{"formula": "P63/mmc Al5C3N(0001) on Fm-3m HgF2(110), fit 2", "xc": "ML-r2SCAN+rVV10 with HSE06 band edges", "valence offset (film less substrate) [eV]": 2.1}
{"formula": "CoBiO3", "sg": "P-1, No. 2", "xc": "ML-r²SCAN", "estimated band gap [eV]": 1.0}
{"formula": "BaBi2O4", "sg": "C2/m, No. 12", "case": "fluorine replacing oxygen, under the most favorable growth conditions for the defect", "xc": "ML-r2SCAN+rVV10 with HSE06 band edges", "remark": "further charges may be stable", "formation energy with Fermi level in mid gap [eV]": -0.1}
{"formula": "Y2Te", "sg": "I4/mmm, No. 139", "xc": "ML-r2SCAN+rVV10", "mean linear thermal expansion at 300 K [ppm/K]": 12}
{"formula": "TiO(CO3)", "sg": "Pbca, No. 61", "case": "temperature: 300", "xc": "ML-r²SCAN", "mean lattice thermal conductivity with one isotope of each element at 300 K by the Boltzmann equation in r2SCAN [W/(m K)]": 2.9}
{"formula": "MgCN2(01-12) (R-3m) covered by LiTl(111) (Pm-3m)", "xc": "ML-r2SCAN+rVV10 with HSE06 band edges", "remark": "this method failed a lab check", "electron barrier [eV]": 1.7}
{"formula": "La2Al4CdGe5", "sg": "Pmmn, No. 59", "case": "(001) surface plane", "xc": "ML-r²SCAN", "work function [eV]": 3.9}
{"formula": "Rb2PtCl6(110) (Fm-3m) covered by TiSi2(111) (Fddd)", "xc": "ML-r2SCAN+rVV10 with HSE06 band edges", "remark": "this method failed a lab check", "electron barrier [eV]": 0.5}